Surrogate-model predictions

Compound & Space group & System & Theory & Result \\
\hline
θ-Al$_2$O$_3$ & C2/m & carbon replacing aluminum complexed with a hydrogen interstitial defect & ML-predicted HSE06 & pairing energy (positive = bound) for neutral pair from neutral constituents 4.93 eV \\
AlAs & - & aluminum vacancy complexed with an oxygen interstitial defect & surrogate HSE06 & pairing energy (positive = bound) for V$_\text{Al}^{×}$ + O$_\text{i}^{×}$ → (V$_\text{Al}$–O$_\text{i}$)$^{×}$ 0.89 eV \\
wurtzite BeO & P63mc & Ca on Be's site next to Sr on Be's site & ML-predicted HSE06 & pairing energy (positive = bound) for Ca$_\text{Be}^{×}$ + Sr$_\text{Be}^{×}$ → (Ca$_\text{Be}$–Sr$_\text{Be}$)$^{×}$ 0.28 eV \\
β-Ga$_2$O$_3$ & - & carbon replacing oxygen complexed with a native oxygen interstitial & ML-HSE06 & pairing energy (positive = bound) for C$_\text{O}^{×}$ + O$_\text{i}^{×}$ → (C$_\text{O}$–O$_\text{i}$)$^{×}$ 2.03 eV \\